Surrogate-model predictions

{"compound": "NiAl (110) on top of bixbyite-type Y₂O₃ (110)", "method": "surrogate r²SCAN+rVV10", "remark": "this method failed a lab check: a work of adhesion's change between two substrates", "work of separation [J/m²]": 1.29}
{"compound": "F-43m CuI(110) on I4/mmm Th2N2Te(103)", "method": "surrogate r²SCAN+rVV10", "work of separation [J/m²]": 0.56}
{"compound": "Pm-3m MgPd(110) on P-1 HfZrO4(001) [baddeleyite (001)]", "method": "surrogate r²SCAN+rVV10", "remark": "this method failed a lab check: work of separation", "work of separation [J/m²]": 1.37}
{"compound": "Ru (101̄0) on top of Y₅Si₃ (101̄0)", "method": "surrogate r²SCAN+rVV10", "work of separation [J/m²]": 4.37}